Estimated by a model fitted to DFT

Formula; Theory; Remark; Result
TlBr(110) deposited on SiC(100) [F-43m]; estimated r2SCAN+rVV10; -; work of interfacial separation 1.3 J/m²
PbClF(001) deposited on Sc2Te3(001); estimated r2SCAN+rVV10; -; work of interfacial separation 0.4 J/m²
P4/mmm NbRu(101) on P41212 Ti5Si4(001); estimated r2SCAN+rVV10; -; work of interfacial separation 4.3 J/m²
Y2BiO2(101) deposited on RbErS2(0001); estimated r2SCAN+rVV10; this method failed a lab check: work of separation; work of interfacial separation 0.9 J/m²
YIr2(100) deposited on ZnGa2Se4(100); estimated r2SCAN+rVV10; this method failed a lab check: work of separation; work of interfacial separation 1.8 J/m²
AgCl(100) deposited on Gd3BiO3(100); estimated r2SCAN+rVV10; -; work of interfacial separation 1 J/m²
RuAl(110) coating on CaMoO4(112); estimated r2SCAN+rVV10; this method failed a lab check: a work of adhesion's change between two substrates; work of separation (WoS) 0.9 J/m²
MgSiAs2(101) deposited on KAuO2(010); estimated r2SCAN+rVV10; -; work of interfacial separation 0.5 J/m²
YMg(100) deposited on CoPt(001); estimated r2SCAN+rVV10; -; work of interfacial separation 4.2 J/m²
LiPb(11-20) deposited on LiPd(10-11); estimated r2SCAN+rVV10; -; work of interfacial separation 1.6 J/m²
Ge(111) deposited on MoSe2(0001); estimated r2SCAN+rVV10; -; work of interfacial separation 0.5 J/m²
P4/mmm BaNb7O9(001) on I4/mmm ZrH2(101); estimated r2SCAN+rVV10; -; work of interfacial separation 1.3 J/m²
W5Si3(110) deposited on SrTe(100); estimated r2SCAN+rVV10; this method failed a lab check: work of separation; work of interfacial separation 1.1 J/m²
P4/mmm FeNi(100) on P21/m V2O5(001); estimated r2SCAN+rVV10; this method failed a lab check: work of separation; work of interfacial separation 2.7 J/m²
LaRu2(111) deposited on SrPd2(111); estimated r2SCAN+rVV10; -; work of interfacial separation 2.7 J/m²
Ta2C(10-10) deposited on Cu2MgSiS4(110); estimated r2SCAN+rVV10; this method failed a lab check: work of separation; work of interfacial separation 2.4 J/m²
TiN(001) coating on C54-type TiSi2(001); estimated r2SCAN+rVV10; this method has passed no lab check, and failed one on pairs that react; work of separation (WoS) 1.9 J/m²
TiS3(10-1) deposited on Si(100); estimated r2SCAN+rVV10; -; work of interfacial separation 1.6 J/m²
Fm-3m KBr(100) on Pnma CaZrO3(010); estimated r2SCAN+rVV10; -; work of interfacial separation 0.4 J/m²
hexagonal NbN(10-10) deposited on HoRh(111); estimated r2SCAN+rVV10; -; work of interfacial separation 2.8 J/m²
P21/c HfO2(11-1) on P4/nmm BaHI(001); estimated r2SCAN+rVV10; -; work of interfacial separation 0.3 J/m²
Ca(001) on N-ended Ta2N(0001) (ε-Fe2N structure); estimated r2SCAN+rVV10; this method has passed no lab check, and failed one on pairs that react; work of separation (WoS) 2.5 J/m²
TbZn(110) deposited on Ni3N(10-11); estimated r2SCAN+rVV10; -; work of interfacial separation 3.7 J/m²
HoS(100) deposited on Pd4S(110); estimated r2SCAN+rVV10; -; work of interfacial separation 2.5 J/m²
V3Sb(110) deposited on Ti(0001); estimated r2SCAN+rVV10; -; work of interfacial separation 4.9 J/m²
Pt2Si(100) deposited on PtGe2(010); estimated r2SCAN+rVV10; -; work of interfacial separation 2.3 J/m²
TaC(100) deposited on YOF(0001); estimated r2SCAN+rVV10; this method failed a lab check: work of separation; work of interfacial separation 0.8 J/m²
Pcca BiGaO3(100) on Pnma Ca2Si(001); estimated r2SCAN+rVV10; -; work of interfacial separation 1.5 J/m²
tetragonal YSi2(101) deposited on NbSb2(10-1); estimated r2SCAN+rVV10; -; work of interfacial separation 1.5 J/m²
Sc5Ge3(10-10) deposited on ZrPtGe(100); estimated r2SCAN+rVV10; -; work of interfacial separation 3.1 J/m²
PaAs2(001) deposited on PdSe2(001); estimated r2SCAN+rVV10; this method failed a lab check: work of separation; work of interfacial separation 1 J/m²
PbSe(100) deposited on BaZrO3(100); estimated r2SCAN+rVV10; -; work of interfacial separation 1.1 J/m²